Estimates from a network trained on simulations for materials that may not exist (not first-principles results)

a Zr2Ir6B(311) slab (space group Fm-3m, cubic) was studied in ML-DFT (r2SCAN), where its surface formation energy equals 2.9 J m-2.
Within ML-DFT (r2SCAN), an ordered Ba1.75Ca0.25MnFeO6(10-11) slab (space group R3m, rhombohedral) is found to have a surface formation energy of 0.9 J m-2.
The (11-1) surface of Ta4Al12Fe9Pd (space group C2/m) was studied in ML-DFT (r2SCAN), where its surface formation energy equals 2.1 J m-2.
Within ML-DFT (r2SCAN), the (10-1) surface of CaSc8SiS10 (space group P-1) is found to have a surface formation energy of 0.6 J m-2.